ZnSnS2 (Pbam), (100) surface by ML-r²SCAN+rVV10 → E_vac − E_VBM 5.41 eV
Tb₂Se₂Ga₃ (Cmcm, orthorhombic), (023) surface plane by ML-r²SCAN → WF 3.74 eV
ZrTe₂/single-layer arsenene by ML-r²SCAN+rVV10 with HSE06 band edges (remark: this method failed a lab check) → barrier height Φ_Bn 1.35 eV
La2CuTiO6 (P21/c) by ML-r²SCAN → effective mass (holes) 1.70 mₑ